Estimates for ideal, clean interfaces

## Hf<sub>3</sub>Si<sub>2</sub> (110) (P4/mbm)/MgBr<sub>2</sub> (0001) (P-3m1) interface
ML-estimated r²SCAN+rVV10 results
remark: this method failed a lab check: work of separation
W<sub>sep</sub>: 0.48 J/m²

## Sc(0001) on SiC(11−20) (4H structure)
ML-estimated r²SCAN+rVV10 results
remark: this method failed its lab check
W<sub>sep</sub>: 4.16 J/m²

## WO<sub>3</sub> (001) (P4/nmm)/ZnS (100) (F-43m) interface
ML-estimated r²SCAN+rVV10 results
W<sub>sep</sub>: 1.1 J/m²

## SiGe (110) (F-43m)/Ba<sub>2</sub>MgWO<sub>6</sub> (100) (Fm-3m) interface
ML-estimated r²SCAN+rVV10 results
W<sub>sep</sub>: 1.15 J/m²

## YZn (111) (Pm-3m)/TaRu (110) (P4/mmm) interface
ML-estimated r²SCAN+rVV10 results
W<sub>sep</sub>: 3.42 J/m²

## V (110)/B-terminated Ta<sub>2</sub>B (001) interface
ML-estimated r²SCAN+rVV10 results
remark: this method has passed no lab check, and failed one on pairs that react
W<sub>sep</sub>: 5.55 J/m²

## V (110)/Ta-terminated tungsten carbide-type TaN (10−12) interface
ML-estimated r²SCAN+rVV10 results
remark: this method has passed no lab check, and failed one on pairs that react
W<sub>sep</sub>: 4.3 J/m²

## Ti<sub>2</sub>AlC (0001) (P6<sub>3</sub>/mmc)/InNbO<sub>4</sub> (010) (P2/c) interface
ML-estimated r²SCAN+rVV10 results
remark: this method failed a lab check: work of separation
W<sub>sep</sub>: 3.89 J/m²

## Ir (111)/Mo<sub>2</sub>N (101) interface
ML-estimated r²SCAN+rVV10 results
remark: this method has passed no lab check, and failed one on pairs that react
W<sub>sep</sub>: 4.09 J/m²

## Pb (111)/Ta-terminated Ta<sub>2</sub>N (0001) interface
ML-estimated r²SCAN+rVV10 results
remark: this method has passed no lab check, and failed one on pairs that react
W<sub>sep</sub>: 2.71 J/m²

## Pt (110) (Fm-3m)/RbTbSe<sub>2</sub> (0001) (R-3m) interface
ML-estimated r²SCAN+rVV10 results
remark: this method failed a lab check: work of separation
W<sub>sep</sub>: 0.69 J/m²

## Hf<sub>2</sub>Te (100) (C2/m)/ScB<sub>12</sub> (110) (Fm-3m) interface
ML-estimated r²SCAN+rVV10 results
W<sub>sep</sub>: 2.86 J/m²